Surrogate-model predictions

We ran ML-estimated r2SCAN+rVV10 on PdSb2(110) [Pa-3]/ZrTe(10-11) [P-6m2] and found that its work of separation is 2.18 J/m².

When P-3m1 TiTe2(0001) on Pm-3n Nb3Sn(111) is calculated with ML-estimated r2SCAN+rVV10, the work of separation is 1.84 J/m².

When Zr(0001) [P6_3/mmc]/CaSnO3(010) [Pnma] is calculated with ML-estimated r2SCAN+rVV10 (remark: this method failed a lab check: work of separation), the work of separation is 5.05 J/m².

We ran ML-estimated r2SCAN+rVV10 on a Cu3Au(111) coating on Ti-terminated Ti2AlN(0001) (211 MAX structure) (remark: this method has passed no lab check, and failed one on pairs that react) and found that its work of separation is 4.27 J/m².

We ran ML-estimated r2SCAN+rVV10 on SmSF(001) [P4/nmm]/GaAs(100) [F-43m] and found that its work of separation is 0.85 J/m².

We ran ML-estimated r2SCAN+rVV10 on ErAs(100) [Fm-3m]/Ti2AlC(0001) [P6_3/mmc] and found that its work of separation is 2.62 J/m².

We ran ML-estimated r2SCAN+rVV10 on NdMg2(100) [Fd-3m]/BaAg5(10-10) [P6/mmm] and found that its work of separation is 1.85 J/m².

We ran ML-estimated r2SCAN+rVV10 on P-62m TaN(11-20) on Pm-3m Pd3Sn(100) and found that its work of separation is 2.35 J/m².

We ran ML-estimated r2SCAN+rVV10 on I4/mcm Mo2B(101) on Fm-3m Ca(100) and found that its work of separation is 2.2 J/m².

When YCuO2(10-10) [P6_3/mmc]/ZrO2(001) [P4_2/nmc] is calculated with ML-estimated r2SCAN+rVV10, the work of separation is 1.83 J/m².

We ran ML-estimated r2SCAN+rVV10 on ZrGe(010) [Pnma]/Ru2B3(10-11) [P6_3/mmc] and found that its work of separation is 3.59 J/m².

When SrTl(111) [Pm-3m]/YZn(111) [Pm-3m] is calculated with ML-estimated r2SCAN+rVV10, the work of separation is 1.81 J/m².

When Ce(001) on Li2O(111) (antifluorite structure) is calculated with ML-estimated r2SCAN+rVV10 (remark: this method failed a lab check: a work of adhesion's change between two substrates), the work of separation is 0.7 J/m².

When LaS(100) [Fm-3m]/LiZn(100) [Fd-3m] is calculated with ML-estimated r2SCAN+rVV10, the work of separation is 1.2 J/m².

When MgGeAs2(100) [I-42d]/Nb2Se9(010) [P-1] is calculated with ML-estimated r2SCAN+rVV10, the work of separation is 0.57 J/m².

We ran ML-estimated r2SCAN+rVV10 on Cmcm TiSi2(010) on Fm-3m Co2MnGa(100) and found that its work of separation is 4.49 J/m².

When a Ce(111) coating on LiCl(001) (rock salt structure) is calculated with ML-estimated r2SCAN+rVV10 (remark: this method failed a lab check: a work of adhesion's change between two substrates), the work of separation is 0.49 J/m².

We ran ML-estimated r2SCAN+rVV10 on Pm-3m LaZn(110) on Im-3m Cr(110) and found that its work of separation is 2.74 J/m².

We ran ML-estimated r2SCAN+rVV10 on Ni3Sn4(100) [C2/m]/CaZn2As2(10-11) [P-3m1] (remark: this method failed a lab check: work of separation) and found that its work of separation is 1.5 J/m².

When Pm-3m TbMg(100) on I4/mmm Ba3In2O6(001) is calculated with ML-estimated r2SCAN+rVV10 (remark: this method failed a lab check: work of separation), the work of separation is 2.71 J/m².

When TaSb2(20-1) [C2/m]/HfSi(001) [Pnma] is calculated with ML-estimated r2SCAN+rVV10, the work of separation is 1.6 J/m².

When Na(100) [Im-3m]/TiAl(110) [P4/mmm] is calculated with ML-estimated r2SCAN+rVV10, the work of separation is 0.88 J/m².

We ran ML-estimated r2SCAN+rVV10 on C2/m NbSb2(20-1) on Imm2 Cu2SnTe3(010) and found that its work of separation is 0.58 J/m².

We ran ML-estimated r2SCAN+rVV10 on Rh(100) [Fm-3m]/CoSn2(110) [I4/mcm] and found that its work of separation is 3.59 J/m².